Rough figures, taken from calculations and perturbed at random

With approximate r2SCAN, we obtain for Hf migration by the vacancy mechanism in YOF (R-3m) (rhombohedral, on Y's site, paired with a vacancy of Y, charge -2) a migration energy for two-dimensional diffusion in the (0 0 1) plane of 3.29 eV.
Calculations on the ($\mathrm{N_{O}}$–$\mathrm{Y_{Hf}}$) defect complex in ordered Hf$_{0.5}$Zr$_{0.5}$O$_{2}$ (Pc, no. 7) (ordered alloy) with approximate HSE06 (remark: the host may rearrange around N_O–Y_Hf(+6); N_O–Y_Hf(+6) may not be converged; the host may rearrange around N_O–Y_Hf(+4); N_O–Y_Hf(+4) may not be converged) yield an E(6+/4+) - E$_{VBM}$ of 0.55 eV.
With approximate HSE06, we obtain for Al on Si's site next to Zn on Si's site in diamond cubic Si (Fd-3m) a pairing energy for neutral pair from neutral constituents (> 0 is attractive) of 1.26 eV.
With approximate HSE06, we obtain for the ($\mathrm{C_{Si}}$–$\mathrm{Ti_{Si}}$) defect complex in 4H-silicon carbide (P6$_{3}$mc, no. 186) a pairing energy for Fermi energy at mid-gap (> 0 is attractive) of 0.42 eV.